At the ML-r2SCAN meta-GGA level, Mg5Sc11Sn4 [Cm] shows a Debye temperature of 340 K.